Estimates, from a fitted model

compound | ML-estimated average atomic volume [Å³/atom]
TlMn$_{2}$(OH)$_{7}$ | 9.91
Eu$_{5}$Ga$_{4}$ | 28.8
KNaMoO$_{4}$ | 16.24
Li$_{2}$AlTa | 16.34
Cd2As9Pb3S9I2 | 25.2
NbI$_{4}$O$_{15}$ | 15.30
MgCeSn2Se6 | 26.2
Sr$_{3}$Gd$_{2}$B$_{4}$O$_{12}$ | 12.39
GeSbIr2 | 16.97
La1.2Sr2.7Ru0.4Pt0.6O7.31 (R-3m) | 14.68
NiBr4 | 27.1
CaSb (Pm-3m) | 31.3
MgZn$_{2}$Si$_{2}$O$_{7}$ | 12.05
Sr$_{2}$HgCo$_{2}$ | 25.9
K$_{2}$SmVMoO$_{8}$ | 16.57
FePH$_{4}$Na$_{2}$O$_{4}$ | 10.82
YFe3C3 (P63/mmc) | 10.91
Mg4In2N | 18.50
K2NaSc0.98Cr0.02F6 | 15.12
TmSi2Au2 | 17.86
Cu0.94Zn0.06Cr2S4 | 17.00
CsTaH6C2S2 | 15.13
LaMo$_{2}$V$_{3}$O$_{15}$ | 14.17
NiH10S2Nd4O8 | 10.92
Zn$_{0.95}$Hg$_{0.05}$Se (P6$_{3}$mc) | 23.0
H$_{6}$C$_{5}$Se$_{3}$O$_{4}$ (C2/c) | 12.51
Ce$_{6}$As$_{2}$C$_{3}$Cl$_{3}$ | 23.5
SrCaSmClO$_{3}$ | 17.63
TcLu$_{3}$O$_{8}$ | 12.07
KSbMoO$_{6}$ | 15.08
LiFeMoCO$_{7}$ (C2/c) | 12.27
CsLaP$_{2}$S$_{6}$ | 26.2